formula; symmetry; theory; bulk modulus B0 [GPa]
Y2Si4PtRh6W; Pmm2; ML-DFT-r2SCAN; 201